Estimates, from a fitted model

compound | ML-estimated static dielectric constant
YbNdO3: 23.2
Pb4Nb2O9: 34.9
GeRb2Se4Zn: 8.1
La0.4Nd1.6NiIrO6: 17.4
AlCrO3 (Pnma, orthorhombic): 13.6
ZnF: 10.6
Li0.4K0.6H2BrO: 6.9
AgP0.9Sb0.1O3: 9.0
Ba1.92Nd0.04Ce0.04Zn0.05Mg0.95Ge2O7: 8.8
CdZnS2O8: 7.9
Li2Te3Zr: 36.8
Cl2MgO2Sr2: 10.7
S2Se: 7.0
Na3O8V2Yb (P-3m1, trigonal): 10.3
EuNbO6Ti: 33.8
Na0.1Li1.9O: 8.4
LiTaTe3: 23.4
Sr0.4Ba1.6ScPO6 (C2/m, monoclinic): 16.6
YTi0.92Zr0.08TaO6 (Pbcn, orthorhombic): 25.0
K0.94Rb0.06S: 6.1
Ge3MgO9Sn: 8.1
NaGeYO4: 9.0
CaNb2O9Sr3: 32.8
Ba2Nd0.016Y0.97Lu0.03SbO6.032: 19.9
B3Ca4InO10: 10.2
Cr2Ge9S12: 20.3
Ca0.41Sr0.59MnO3 (Pnma): 37.7
LiMgAsO4: 7.6
ILu3O4: 12.6
As0.06P0.94 (Cmce, orthorhombic): 12.3
CO9Si3Sr: 6.3
Ga2H4O10Si2Zn: 6.9